Surrogate-model predictions

surrogate HSE06 predicts that the Cu_i defect adjacent to F at a site normally held by O in α-Al2O3 (remark: shallow levels aren't counted) has a depth of the +4/+3 level below the CBM of 7.75 eV.

ML-predicted HSE06 predicts that the nearest-neighbour configuration of one Al atom in place of a host Hf atom and the N_i defect in monoclinic HfO2 (remark: shallow levels aren't counted) has a depth of the 0/-2 level below the CBM of 2.62 eV.

ML-estimated HSE06 predicts that the nearest-neighbour configuration of H at an interstitial site and one Se atom in place of a host Si atom in 4H-SiC [P63mc] has a charge-neutral pair binding energy of 1.94 eV.